Surrogate-model predictions

At the surrogate DFT (r2SCAN) level, migration of the Fe(Si)–V(Si) pair in SiC in F-43m, #216 (3C, +1 charge state) shows a migration barrier of 5.29 eV.